Predictions of a model fitted to DFT for materials that may not exist:

ML-r²SCAN+rVV10 run on two-layer Mg₂Al₂Te₅ slab (remark: this method failed a lab check) finished: work of separation = 0.227 J/m²
ML-r²SCAN+rVV10 run on two-layer ZrSi₃ slab (remark: this method failed a lab check) finished: work of separation = 0.423 J/m²
ML-r²SCAN+rVV10 run on two-layer Co(OH)₂ slab (remark: this method failed a lab check) finished: work of separation = 0.621 J/m²
ML-r²SCAN+rVV10 run on bilayer SiS (remark: this method failed a lab check) finished: work of separation = 0.282 J/m²
ML-r²SCAN+rVV10 run on two-layer AcS₃ slab (remark: this method failed a lab check) finished: work of separation = 0.304 J/m²
ML-r²SCAN+rVV10 run on bilayer As2S3 (group 2) (remark: this method failed a lab check) finished: work of separation = 0.261 J/m²
ML-r²SCAN+rVV10 run on bilayer NbO2I (remark: this method failed a lab check) finished: work of separation = 0.267 J/m²
ML-r²SCAN+rVV10 run on two-layer CuTa₂S₄ slab (remark: this method failed a lab check) finished: work of separation = 0.403 J/m²
ML-r²SCAN+rVV10 run on two-layer MgCu₃Br₂(OH)₆ slab (remark: this method failed a lab check) finished: work of separation = 0.684 J/m²
ML-r²SCAN+rVV10 run on bilayer Mg3Se4 (remark: this method failed a lab check) finished: work of separation = 0.311 J/m²
ML-r²SCAN+rVV10 run on bilayer FePdS4 (remark: this method failed a lab check) finished: work of separation = 0.563 J/m²
ML-r²SCAN+rVV10 run on two-layer CrPS₃ slab (remark: this method failed a lab check) finished: work of separation = 0.270 J/m²
ML-r²SCAN+rVV10 run on two-layer CrOCl slab (remark: this method failed a lab check) finished: work of separation = 0.238 J/m²
ML-r²SCAN+rVV10 run on two-layer MnSb₂Se₄ slab (remark: this method failed a lab check) finished: work of separation = 0.307 J/m²
ML-r²SCAN+rVV10 run on two-layer Ta₂Te₃ slab (remark: this method failed a lab check) finished: work of separation = 0.352 J/m²
ML-r²SCAN+rVV10 run on bilayer KHg3H3O3 (remark: this method failed a lab check) finished: work of separation = 0.427 J/m²
ML-r²SCAN+rVV10 run on two-layer NbCrSe₅ slab (remark: this method failed a lab check) finished: work of separation = 0.411 J/m²
ML-r²SCAN+rVV10 run on bilayer Zr2ClTe2 (remark: this method failed a lab check) finished: work of separation = 0.317 J/m²
ML-r²SCAN+rVV10 run on two-layer AgSe₂Br slab (remark: this method failed a lab check) finished: work of separation = 0.287 J/m²
ML-r²SCAN+rVV10 run on two-layer CoAsS₃ slab (remark: this method failed a lab check) finished: work of separation = 0.347 J/m²
ML-r²SCAN+rVV10 run on two-layer V₂Se₆Br slab (remark: this method failed a lab check) finished: work of separation = 0.300 J/m²
ML-r²SCAN+rVV10 run on two-layer TaLi₂Te₃ slab (remark: this method failed a lab check) finished: work of separation = 0.304 J/m²
ML-r²SCAN+rVV10 run on two-layer FeI₂ slab (remark: this method failed a lab check) finished: work of separation = 0.216 J/m²
ML-r²SCAN+rVV10 run on two-layer MnPS₃ slab (remark: this method failed a lab check) finished: work of separation = 0.247 J/m²